Surrogate-model predictions

a film of FePt(101) (P4/mmm) on FeF2(101) (P4_2/mnm) was studied in ML-predicted r2SCAN+rVV10 (remark: this method failed a lab check: work of separation), where its interfacial work of separation equals 1.38 J m⁻².